formula; space group; method; effective hole mass [m_0]
MgVSiO4; P-4m2; ML-DFT (r2SCAN); 12.5
germanium disulfide; Pnnm; ML-r2SCAN+rVV10; 1.04
HfBe4Zn2Se5S3; P-1; ML-r2SCAN+rVV10; 0.67
RbAgIrF6; P-31c; ML-DFT (r2SCAN); 15.0
Gd4Se9Cl8; I4mm; ML-r2SCAN+rVV10; 1.52
In2Sn3F8; C2/c; ML-r2SCAN+rVV10; 2.38
K3Mg2SnH9Ru2; P1; ML-DFT (r2SCAN); 4.6
V3CoAg4Rh2S12; P-1; ML-DFT (r2SCAN); 3.3
Ti2Pt2GeSi; Pm; ML-DFT (r2SCAN); 1.24
Ba4CuN3; P21/c; ML-r2SCAN+rVV10; 1.95
Mn2VAs2O9F3; P21/c; ML-r2SCAN+U; 4.8
KCuFe2O4; P-6m2; ML-r2SCAN+U; 5.3
Sr4Hf3TiO12; P63mc; ML-r2SCAN+U; 2.73
BaCaY2Cu2Te2S4; P-1; ML-r2SCAN+rVV10; 0.62
RbKLiFeF6; F-43m; ML-DFT (r2SCAN); 7.2
Sb9H14BrCl3; P-1; ML-r2SCAN+rVV10; 1.27